Estimated by a model fitted to DFT

cubic RbH(110)/orthorhombic Sr2SnS4(010) stack; ML-predicted r²SCAN+rVV10; W_sep 0.7 J/m^2
Td-WTe2(001)/orthorhombic NbB(001) stack; ML-predicted r²SCAN+rVV10; W_sep 1.27 J/m^2
B2 VTc(111)/orthorhombic Cu3Sn(001) stack; ML-predicted r²SCAN+rVV10; W_sep 3.71 J/m^2
fcc Al(110)/cubic TiC(100) stack; ML-predicted r²SCAN+rVV10; W_sep 2.19 J/m^2